Machine-learning estimates, not calculations

Formula & Symmetry & System & Functional & Remark & Result \\
\hline
α-Al2O3 & - & substitutional cadmium on the aluminum sublattice next to an oxygen atom at an interstitial site & estimated HSE06 & shallow levels aren't counted & ε(+2/+1) above the valence band maximum 0.14 eV \\
4H-SiC & P63mc & In-on-C substitution next to substitutional Be on the C site & ML-predicted HSE06 & shallow levels aren't counted & transition level for +1/0 relative to the VBM 1.24 eV \\
monoclinic HfO2 & P21/c & Be_Hf-Si_Hf complex & ML-predicted HSE06 & shallow levels aren't counted & thermodynamic charge transition level (0/-2) from the valence band 1.62 eV \\
hexagonal GaN & - & interstitial F next to interstitial N & ML-estimated HSE06 & shallow levels aren't counted & +1/0 thermodynamic level (from VBM) 1.12 eV \\